Machine-learning estimates, not calculations

compound & functional & remark & work of separation W$_{sep}$ [J m-2] \\
\hline
cubic CuAu$_{3}$(111)/tetragonal BaNb$_{4}$O$_{6}$(001) interface & estimated r²SCAN+rVV10 & - & 1.22 \\
hexagonal Pt$_{2}$Ge(10$\bar{1}$0)/tetragonal Hf$_{3}$Si$_{2}$(100) interface & estimated r²SCAN+rVV10 & - & 5.28 \\
rhombohedral Y$_{2}$C(10$\bar{1}$4)/tetragonal TiAlN$_{2}$(001) [rock salt (100)] interface & estimated r²SCAN+rVV10 & - & 1.72 \\
orthorhombic Ru$_{2}$Si(001)/cubic LiF(100) interface & estimated r²SCAN+rVV10 & this method failed a lab check: work of separation & 0.3 \\